Estimates, from a fitted model

# ML-estimated band gap [electronvolts]
La2Sn2Se7 0.90
K2Ga1.92Bi0.08OS3 3.10
CaHgTe3O11 2.93
Sn0.51Ge0.49Se 0.95
Eu0.2Sr0.8NaH3Pd 1.90
BaAgAsS4 2.37
Ca3Ti3C3N7 1.95
Ge0.98Pd0.02O2 (P42/mnm) 4.35
F2 6.13
CsI2.7AuBr0.3 1.08
KMnInTe3 1.46
NaGaLi2Si2Se7 2.89
Bi1.94Pr0.06O3 3.00
Li3IS 4.38
NdAsS4 2.42
Y2MnZn4Se8 2.05
InAg1.4875Na0.2625Sb5.75Se11 0.99
CaAg2GeS4 1.92
Al0.56Ga0.44N 4.67
AsTeRh 0.68
ZrAg4Se4 1.39
SrSnN2 1.83
Tb1.5Eu0.5O3 3.66
Mn0.53Zn0.47SiN2 3.77
Cs2SnI5.32Cl0.68 (Fm-3m) 1.31
Cs2SnCl4I2 2.51
CuZn1.9Ba0.1AlTe4 2.03
Gd0.1Lu1.9O3 5.67
ZrO1.6Se0.4 3.24
MgLi2GeS4 3.43
HgGa2O4 2.98
MnCdIn4Se8 1.52